According to ML-DFT-r2SCAN, a neutral O vacancy in PbSn15O32 (C2) has a total magnetic moment change ΔM upon vacancy formation of -0.001 μB.
According to ML-DFT-r2SCAN, neutral V_{Li} in lithium metathioborate (I-42d) has a total magnetic moment change ΔM upon vacancy formation of 0.554 μB.
According to ML-DFT-r2SCAN, neutral V_{Hf} in HfMoGe (Pnma) has a total magnetic moment change ΔM upon vacancy formation of 0.002 μB.
According to ML-r2SCAN+U, neutral V_{O} in MoSi2O7 (Cc) has a total magnetic moment change ΔM upon vacancy formation of 0.161 μB.
According to ML-DFT-r2SCAN, a neutral Ni vacancy in HfNiPd2 (Cmcm) has a total magnetic moment change ΔM upon vacancy formation of 0.000 μB.
According to ML-DFT-r2SCAN, neutral V_{Se} in TlYSe2 (P63/mmc) has a total magnetic moment change ΔM upon vacancy formation of -0.002 μB.
At the ML-HSE06+D3 level, neutral V_{Te} in LuAlTe3 (Pnnm) shows a total magnetic moment change ΔM upon vacancy formation of -0.001 μB.
At the ML-DFT-r2SCAN level, neutral V_{In} in In2Ti4N5 (R-3m) shows a total magnetic moment change ΔM upon vacancy formation of 0.000 μB.
At the ML-DFT-r2SCAN level, neutral V_{Nb} in Nb5Co2Ir2Ru4 (Amm2) shows a total magnetic moment change ΔM upon vacancy formation of 0.202 μB.
At the ML-DFT-r2SCAN level, neutral V_{Ru} in Sc2RuN (Cmcm) shows a total magnetic moment change ΔM upon vacancy formation of 0.001 μB.
At the ML-r2SCAN+rVV10 level, neutral V_{Li} in LiSb2PS2 (I-4m2) shows a total magnetic moment change ΔM upon vacancy formation of 0.003 μB.
At the ML-DFT-r2SCAN level, neutral V_{Zn} in Zn8Ru13Ge7 (R3m) shows a total magnetic moment change ΔM upon vacancy formation of 0.001 μB.
According to ML-r2SCAN+rVV10, neutral V_{O} in MgSnSiO5 (Pnnm) has a total magnetic moment change ΔM upon vacancy formation of -0.001 μB.
According to ML-DFT-r2SCAN, neutral V_{Pb} in Pb3Mo2Hf4 (R-3m) has a total magnetic moment change ΔM upon vacancy formation of -0.002 μB.
At the ML-DFT-r2SCAN level, neutral V_{Se} in Sr10P2Se7 (Pnnm) shows a total magnetic moment change ΔM upon vacancy formation of 0.004 μB.
At the ML-r2SCAN+U level, a neutral O vacancy in MgLa2O4 (Fd-3m) shows a total magnetic moment change ΔM upon vacancy formation of 0.005 μB.
According to ML-DFT-r2SCAN, neutral V_{O} in dimagnesium silicate (R-3) has a total magnetic moment change ΔM upon vacancy formation of 0.001 μB.
According to ML-r2SCAN+rVV10, a neutral Ca vacancy in CuCa2N2 (I4/mmm) has a total magnetic moment change ΔM upon vacancy formation of 0.009 μB.
At the ML-r2SCAN+rVV10 level, neutral V_{S} in Ca4ScAsS4 (I4/m) shows a total magnetic moment change ΔM upon vacancy formation of 0.009 μB.
At the ML-DFT-r2SCAN level, neutral V_{O} in FrCuO (Cmcm) shows a total magnetic moment change ΔM upon vacancy formation of -0.003 μB.
According to ML-r2SCAN+rVV10, a neutral Fe vacancy in Ta6Fe3Ni4S20 (Cc) has a total magnetic moment change ΔM upon vacancy formation of 2.075 μB.
At the ML-r2SCAN+rVV10 level, neutral V_{Cu} in Cu2BiTe3 (C2/m) shows a total magnetic moment change ΔM upon vacancy formation of 0.000 μB.
At the ML-DFT-r2SCAN level, neutral V_{O} in SrAl2ThO6 (Cmcm) shows a total magnetic moment change ΔM upon vacancy formation of 0.001 μB.
According to ML-DFT-r2SCAN, a neutral Cu vacancy in Hf3IrPtCuInSnSb (P3m1) has a total magnetic moment change ΔM upon vacancy formation of 0.001 μB.
At the ML-r2SCAN+rVV10 level, neutral V_{In} in NaInTe2 (R-3m) shows a total magnetic moment change ΔM upon vacancy formation of 0.003 μB.
At the ML-DFT-r2SCAN level, neutral V_{O} in La7Al8ThO24 (R32) shows a total magnetic moment change ΔM upon vacancy formation of 0.003 μB.
At the ML-DFT-r2SCAN level, neutral V_{Ge} in MnGe4Au3 (I4/mmm) shows a total magnetic moment change ΔM upon vacancy formation of 0.039 μB.
At the ML-r2SCAN+rVV10 level, neutral V_{Bi} in NpRuBi2 (P4/nmm) shows a total magnetic moment change ΔM upon vacancy formation of 0.034 μB.
According to ML-r2SCAN+rVV10, neutral V_{Se} in LiSr2BiSe (P63/mmc) has a total magnetic moment change ΔM upon vacancy formation of 0.002 μB.
At the ML-r2SCAN+rVV10 level, neutral V_{Se} in Mg3Cd2As2Se2 (R-3m) shows a total magnetic moment change ΔM upon vacancy formation of -0.002 μB.
According to ML-DFT-r2SCAN, a neutral B vacancy in Ca3CuB (Pnma) has a total magnetic moment change ΔM upon vacancy formation of 0.007 μB.
At the ML-DFT-r2SCAN level, a neutral C vacancy in ThC (Fm-3m) shows a total magnetic moment change ΔM upon vacancy formation of 0.062 μB.